C19H15NOS2 [P21, #4]; ML-hybrid DFT (HSE06); estimated band gap: 3.40 eV
amorphous WB (atomic ratio W:B = 2:98, 3.457 g/cc); ML-r2SCAN+rVV10 (remark: a learned potential made the glass); formation energy: 0.31 eV/atom
Cs2PdF6 (cesium palladium fluoride) [Fm-3m, #225]; ML-DFT (r2SCAN); formation energy: -2.37 eV/atom
largely disordered Ti3Sc on top of amorphous HfO2, interfacial oxygen 4.5 nm⁻²; ML-DFT (r2SCAN) (remark: a learned potential made the glass); unrelaxed work of separation: 4.12 J/m²
Pd5InP [P4/mmm]; ML-DFT (r2SCAN) (remark: without LO-TO splitting); highest zone-center phonon frequency: 315 cm-1
Fm-3m TiC(100) on P-4m2 Ga2AsP(100) [zincblende (110)]; ML-r2SCAN+rVV10 with HSE06 band edges (remark: this method failed a lab check); electron barrier: 0.90 eV
F15OSn6Ta [Cc, #9], (22-3) facet; ML-DFT (r2SCAN); ionization energy: 6.70 eV
O16Sb2Se2W3 [C2/c, #15]; ML-DFT (r2SCAN); estimated band gap: 2.80 eV
As2AuLa2MnN2 [P-4m2, #115], gold–manganese anti-site defect pair, charge: 0; ML-DFT (r2SCAN); energy to exchange two nearby atoms: 0.21 eV
Pt3Sr on top of amorphous HfO2; ML-DFT (r2SCAN) (remark: a learned potential made the glass; this method failed a lab check); effective work function: 3.91 eV
Y6Sr5 intermetallic [Immm, #71]; ML-DFT (r2SCAN); formation energy: 0.13 eV/atom
BaZnZr2O6 (barium zinc zirconium oxide) [I4mm, #107]; ML-hybrid DFT (HSE06); electronic permittivity: 4.11
V(110) on top of paratellurite-type TeO2(101); ML-r2SCAN+rVV10 with HSE06 band edges; electron barrier: 1.58 eV
GaN(10-10) covered by NbSn2; ML-r2SCAN with HSE06 band edges (remark: this method failed a lab check); electron barrier: 0.87 eV
Ti6Au5 [Cmmm]; ML-DFT (r2SCAN); formation energy: -0.39 eV/atom
O8SiSn3 [P3221, #154]; ML-DFT (r2SCAN); estimated band gap: 2.90 eV